Zr3Mg2Cs6Si2As10 (space group Ibam) | ML-DFT-r2SCAN | static dielectric constant: 12
Nb3GdP6O24 (space group R3) | ML-DFT-r2SCAN | static dielectric constant: 10
Na3SbTe3 (space group P2_13) | ML-r2SCAN and r2SCAN+rVV10 | static dielectric constant: 13
FeKF4 (space group P2_1/c) | ML-r2SCAN+U, with HSE06's ε∞ | static dielectric constant: 8
Ti4FeNaKO10 (space group P-1) | ML-r2SCAN+U and HSE06 | static dielectric constant: 18
Ca2Cu3O5 (space group Cmmm) | ML-PBEsol+U | static dielectric constant: 16
AgAsSeO6 (space group P-31c) | ML-DFT-r2SCAN | static dielectric constant: 10
K2InU2S7 (space group C2/m) | ML-r2SCAN and r2SCAN+rVV10 | static dielectric constant: 14
V3Na3P2N4 (space group I-42d) | ML-DFT-r2SCAN | static dielectric constant: 20
NbNa3OF6 (space group P2_12_12_1) | ML-r2SCAN and HSE06 | static dielectric constant: 6.5
TlGeAsO6 (space group P-31c) | ML-r2SCANh | static dielectric constant: 13
AlLuLa2O6 (space group R-3) | ML-r2SCAN+U and HSE06 | static dielectric constant: 32